Machine-learning estimates, not calculations

## film of cubic ZrN(100) on cubic Li2AgSb(100)
ML-estimated r2SCAN+rVV10 results
remark: this method failed a lab check: work of separation
work of separation (WoS): 1.49 J/m^2

## film of cubic Pd3Sn(100) on tetragonal Hf2Si(211)
ML-estimated r2SCAN+rVV10 results
work of separation (WoS): 4.33 J/m^2

## film of hexagonal Co(0001) on cubic Cs2PtCl6(111)
ML-estimated r2SCAN+rVV10 results
remark: this method failed a lab check: work of separation
work of separation (WoS): 0.7 J/m^2

## film of rhombohedral UO2F2(0001) on monoclinic Nb2O5(100)
ML-estimated r2SCAN+rVV10 results
work of separation (WoS): 0.35 J/m^2